hexagonal Mn₄NbLa (P6₃mc, #186); ML-PBEsol; ΔE_f 0.13 eV/atom
InAs(100)–ZrAg interface; ML-r2SCAN; interfacial energy -0.70 J/m2
AlN(10-10)–Ti₅Ge₃ interface; ML-r2SCAN with HSE06 band edges (remark: this method failed a lab check); n-type Schottky barrier height 2.44 eV
GaAs₀.₀₆₂₅P₀.₃₁₂₅Sb₀.₆₂₅/Al₀.₈₇₅Ga₀.₁₂₅As heterojunction, (001) orientation, at the in-plane lattice constant of InAs₀.₃₇₅P₀.₆₂₅; ML-HSE06 + spin-orbit coupling (remark: this method failed a lab check); valence band offset E_v(GaAs₀.₀₆₂₅P₀.₃₁₂₅Sb₀.₆₂₅) − E_v(Al₀.₈₇₅Ga₀.₁₂₅As) 0.71 eV
monoclinic Ti₂Al₂CsF₁₅ (C2, #5); ML-HSE06; estimated electronic band gap 6.60 eV
triclinic RhTl₇Bi₈O₂₄(2 0 -3) surface (P-1, #2); ML-r2SCAN; γ_surf 0.56 J/m2
tetragonal Bi₂VLu(0 0 1) surface (I4mm, #107); ML-r2SCAN+rVV10; γ_surf 0.82 J/m2
monoclinic NbLaCa₂O₆ (Pc, #7), W at the Nb position (W_Nb); ML-r2SCAN with HSE06 band edges (remark: further charges may be stable); E(−1/0) - E_VBM 4.49 eV